According to ML-r2SCAN+rVV10, PtS6Br2 (#2) (300 K) has a constant-volume heat capacity of 1.48 MJ/(m³ K). At the ML-r2SCAN+rVV10 level, K3SbTe4 (#161) (300 K) shows a constant-volume heat capacity of 1.06 MJ/(m³ K). According to ML-r2SCAN, PbAl2Si2O8 (#139) (300 K) has a constant-volume heat capacity of 1.90 MJ/(m³ K). At the ML-r2SCAN level, La2GeO4(CO3) (#2) (300 K) shows a constant-volume heat capacity of 2.20 MJ/(m³ K). At the ML-r2SCAN+rVV10 level, HgTm4As4Se (#160) (300 K) shows a constant-volume heat capacity of 1.63 MJ/(m³ K). At the ML-r2SCAN+rVV10 level, Y6Mg3Cr2Mo14S44 (#39) (300 K) shows a constant-volume heat capacity of 1.81 MJ/(m³ K). At the ML-r2SCAN level, Li2Y3Ag2SbSe8 (#166) (300 K) shows a constant-volume heat capacity of 1.69 MJ/(m³ K). At the ML-r2SCAN level, Hf3O3N2 (Cmc21) (at 300 K) shows a constant-volume heat capacity of 2.26 MJ/(m³ K).